# Neural-network predictions for real and hypothetical materials

Ba₅CaTe₆ (C2/m) | ML-r2SCAN+rVV10 | effective hole mass 0.69 m_e
Cl-doped hcp-Co at 450 K | ML-DFT (r2SCAN) | segregation free energy at grain boundaries (ΔF_seg) -1.13 eV